a-Nb50Se34Ge16 by ML-r2SCAN with HSE06's shift (remark: a learned potential made the glass; this method failed a lab check) → predicted Tauc gap 2.29 eV
AlH10N4O8S2 in P-1 by ML-r2SCAN+U+rVV10 and HSE06 → ε_s 5.20
ordered CdTe0.75Se0.25 in P-43m, Se_i diffusion, path: the easiest by ML-r2SCAN+rVV10 on a learned potential's paths → migration barrier E_m 0.52 eV
Li2S2Zn in P42/nmc by ML-r2SCAN+rVV10 (remark: without LO-TO splitting) → highest optical phonon frequency at Γ 440 cm-1
Sc3SeS2 in Immm, (013) surface by ML-r²SCAN → vacuum work function 2.88 eV
Cl4KMoO in P21/c by ML-HSE → predicted VBM–CBM gap 2.91 eV
Co12Ge5LiNb in Pmmm by ML-r²SCAN → predicted VBM–CBM gap 0.00 eV
MoTa2Zr in Immm by ML-r²SCAN → shear modulus 68 GPa
interface between crystalline RuC and amorphous HfSiO4 by ML-r²SCAN (remark: a learned potential made the glass) → unrelaxed W_sep 0.98 J/m2
Ag2HgS2Se2Si in C2, Ag vacancy hopping, ion charge: 1, path: the easiest by ML-HSE06 on a learned potential's paths → migration barrier E_m 0.34 eV
P63/m Nb3S4(11-20) on Cmc21 Sr2Nb2O7(010) by ML-r2SCAN+rVV10 (remark: this method failed a lab check) → work of separation per unit area 0.78 J/m2
GaRb6Sb3 in P21/m, (001) slab by ML-r2SCAN+rVV10 → surface energy per unit area 0.30 J/m2
amorphous Hf94Sc6 oxynitride with 26% N by ML-r²SCAN (remark: a learned potential made the glass) → static relative permittivity 22.5
monolayer WSSe (S side down) on an Y(10-10) electrode by ML-r2SCAN+rVV10 with HSE06 band edges (remark: this method failed a lab check) → n-type barrier height 0.76 eV
ordered Sn0.5Si0.5 in F-43m, (100) slab by ML-r2SCAN+rVV10 → valence band maximum below the vacuum level 4.79 eV
Cr2LuO8Y in F222 by ML-r2SCAN+U → shear modulus 54 GPa
amorphous As64Mn20Ta16 oxynitride with 12% N by an ML model of a learned potential → density 4.33 g/cm^3
Ni2FeO4 in Fd-3m, (311) surface by ML-r²SCAN → surface energy per unit area 1.52 J/m2
B3BeHf2 in P-6m2, (10-10) slab by ML-r²SCAN → vacuum work function 3.75 eV
P63mc MoN(11-20) on Ibam Ba2ZnAs2(010) by ML-r2SCAN+rVV10 with HSE06 band edges (remark: this method failed a lab check) → n-type barrier height 0.25 eV
YMg(100)/Pd(111) junction by ML-r2SCAN+rVV10 (remark: this method failed a lab check) → work of separation per unit area 4.33 J/m2
Al2Ni8Sc3Zn3 in Pm-3m by ML-r²SCAN → predicted VBM–CBM gap 0.00 eV
Br4ORb6 in R-3c by ML-r2SCAN+rVV10 → ΔE_f -1.76 eV per atom
ThSiSe in I4/mmm, (001) surface by ML-r²SCAN → surface energy per unit area 0.32 J/m2